{"compound": "Li3LaAs2", "space_group": "P-3m1", "method": "ML-r²SCAN", "birefringence": 0.04}
{"compound": "Ba3VAsO8", "space_group": "R3", "method": "ML-HSE06, of the electrons alone, at long wavelengths", "birefringence": 0.02}
{"compound": "PtNiF6", "space_group": "P-1", "method": "ML-HSE06", "birefringence": 0.05}
{"compound": "Y2TeO2", "space_group": "Immm", "method": "ML-r2SCAN and r2SCAN+rVV10", "birefringence": 0.45}
{"compound": "BeGeAsP", "space_group": "I2_12_12_1", "method": "ML-r²SCAN", "birefringence": 0.05}
{"compound": "Ba2Rh2PtF12", "space_group": "P-1", "method": "ML-HSE06", "birefringence": 0.11}
{"compound": "Ca2ZnSi2NiO8", "space_group": "P2_12_12", "method": "ML-r²SCAN", "birefringence": 0.02}
{"compound": "NiSO4", "space_group": "P2/c", "method": "ML-HSE06", "birefringence": 0.04}